Neural-network predictions for known or invented materials.

## PtSi(011)/IrAs$_{3}$(100) contact
ML-r2SCAN+rVV10 with HSE06 band edges results
remark: this method failed a lab check
n-type barrier height: 1.06 eV

## Mg$_{2}$BaF$_{6}$(110) (P4$_{2}$/mnm, tetragonal)
ML-r2SCAN results
E$_{vac}$ − E$_{VBM}$: 8.31 eV

## Nb$_{4}$In$_{2}$SnB$_{2}$(10-10) (P-6m2, hexagonal)
ML-r2SCAN results
work function Φ: 4.10 eV

## AlAs/Al$_{0.125}$Ga$_{0.875}$As$_{0.5625}$Sb$_{0.4375}$ heterojunction, coherently strained to (001)-oriented In$_{0.25}$Ga$_{0.75}$As
ML-HSE06 with spin–orbit coupling results
remark: this method failed a lab check
valence band offset ΔE$_{v}$ (positive if lower in Al$_{0.125}$Ga$_{0.875}$As$_{0.5625}$Sb$_{0.4375}$): -0.97 eV

## Ni2TiGa (P63/mmc)
ML-r2SCAN results
shear modulus μ: 74 GPa

## Ga$_{3}$Si$_{6}$N$_{11}$ (P-62m, hexagonal)
ML-r2SCAN results
estimated bandgap: 2.79 eV

## Ga$_{0.875}$Al$_{0.125}$N/InSb heterojunction, coherently strained to (10−10)-oriented Al$_{0.6875}$Ga$_{0.3125}$N
ML-HSE06 with spin–orbit coupling results
remark: this method failed a lab check
conduction band offset ΔE$_{c}$ (positive if lower in Al$_{0.125}$Ga$_{0.875}$N): -0.87 eV

## amorphous Si48Al45Y7 oxide
ML-HSE06 results
remark: a learned potential made the glass
estimated band gap (tail states included): 5.70 eV

## WCrNi$_{14}$(212) (P4/mmm, tetragonal)
ML-RPBE results
DFT-RPBE adsorption energy E$_{ads}$ of O: -0.62 eV

## Sr$_{2}$YPtO$_{6}$ (P2$_{1}$/c, monoclinic)
ML-r2SCAN results
remark: without LO-TO splitting
maximum zone-center phonon frequency (no LO-TO splitting): 730 cm⁻¹

## Nb$_{3}$InGa$_{2}$Fe$_{18}$ (P3$_{2}$21, trigonal)
ML-r2SCAN results
estimated bandgap: 0.00 eV

## NiGa$_{2}$(001) (Pnma, orthorhombic)
ML-r2SCAN results
work function Φ: 4.37 eV

## ordered Sn$_{0.5}$Ge$_{0.5}$O$_{2}$ (I4$_{1}$md, tetragonal), Bi$_{\mathrm{Sn}}$ center, under the most favorable growth conditions for the defect
ML-r2SCAN with HSE06 band edges results
remark: further charges may be stable
formation energy ΔE$_{f}$ with the Fermi level at the center of the bandgap: 1.20 eV

## β-Al$_{0.25}$In$_{0.5}$Ga$_{1.25}$O$_{3}$/β-Ga$_{1.25}$Al$_{0.75}$O$_{3}$ heterojunction, coherently strained to (010)-oriented β-Ga$_{2}$O$_{3}$
an ML model of a dielectric-dependent hybrid with spin–orbit coupling results
remark: this method failed a lab check
conduction band offset ΔE$_{c}$ (positive if lower in β-Al$_{0.25}$In$_{0.5}$Ga$_{1.25}$O$_{3}$): 1.09 eV

## scandium tungstate (Sc$_{2}$W$_{3}$O$_{12}$) (Pbcn, orthorhombic), F$_{\mathrm{O}}$ center, under the most favorable growth conditions for the defect
ML-r2SCAN with HSE06 band edges results
remark: further charges may be stable
formation energy ΔE$_{f}$ with the Fermi level at the center of the bandgap: 0.60 eV

## Pnma CaTiO3(100) on Ia-3 Dy2O3(110)
ML-r2SCAN+rVV10 results
remark: this method failed a lab check
ideal work of separation (W$_{sep}$): 1.42 J/m2

## Sr$_{3}$MgZn$_{5}$Co$_{3}$ (P4$_{1}$, tetragonal)
ML-r2SCAN results
shear modulus μ: 23.7 GPa

## Cr$_{2}$Ga$_{2}$C(10-10) (P-3m1, trigonal)
ML-r2SCAN results
surface energy γ: 1.51 J/m2

## ClF$_{7}$ (Aea2, orthorhombic)
ML-r2SCAN+rVV10 results
electron effective mass: 2.76 m0

## Sn(100)/NaF(110)
ML-r2SCAN+rVV10 results
remark: this method failed a lab check
separation work: 0.36 J/m2

## Bi$_{2}$Sb$_{2}$SSe$_{5}$(001) (P2$_{1}$/m, monoclinic)
ML-r2SCAN+rVV10 results
E$_{vac}$ − E$_{VBM}$: 5.80 eV

## CdSc$_{2}$O$_{4}$ (Fd-3m, cubic), T/K = 300
ML-r2SCAN results
isotope-pure lattice thermal conductivity (LTC): 13.5 W/mK

## Ta-doped Ni at 800 K
ML-r2SCAN results
free energy change per solute atom on segregation from the bulk to grain boundaries: -0.50 eV

## Ra$_{2}$ScO$_{3}$F (I4mm, tetragonal)
ML-r2SCAN results
valence-band hole effective mass: 2.01 m0

## LaSeF(10-10) on a cubic LaAlO$_{3}$(100) substrate, fit 3
ML-r2SCAN+rVV10 results
remark: this method failed a lab check
ideal work of separation (W$_{sep}$): 1.17 J/m2

## glassy SiAlTiON (30.3 at.% Si, 6.9 at.% Al, 3.2 at.% Ti, 24.5 at.% O and 35.2 at.% N)
ML-r2SCAN+rVV10 results
remark: a learned potential made the glass
Young's modulus: 179 GPa

## Hf$_{3}$Sc$_{2}$Ge$_{3}$(0001) (P6$_{3}$/mcm, hexagonal)
ML-r2SCAN results
r2SCAN-calculated fluorine adsorption energy ΔE_F: -3.39 eV

## Sr$_{5}$Co$_{6}$Cu$_{4}$Ge$_{7}$P$_{3}$(001) (I4/mmm, tetragonal)
an ML model of the study of adsorption in HSE06+D4 (starting from r2SCAN's structures) results
E$_{ads}$(H) from HSE06+D4: -0.22 eV

## Ga$_{12}$Ni$_{2}$PdPt$_{9}$ (P4$_{2}$/mmc, tetragonal)
ML-LDA results
bulk modulus B$_{0}$: 193 GPa

## glassy Ge–Si–Te–Se–S (18 at.% Ge, 11 at.% Si, 43 at.% Te, 6 at.% Se and 22 at.% S)
an ML model of a learned potential results
density (d): 4.14 g/cm³

## K6Rb3Bi4Au3 (R3m)
ML-r2SCAN+rVV10 results
electron effective mass: 0.255 m0

## VGa3Se2 (P-1), Ga and Se on each other's sites, charge: 0
ML-r2SCAN results
ΔE for site exchange of a nearby atom pair: 1.35 eV